Calculated results with some random noise added

Within approximate r2SCAN, Al atom at an interstitial site, q = +3 in TiO2 (anatase) is found to have a hopping barrier for long-range diffusion (in all three dimensions) of 0.77 eV.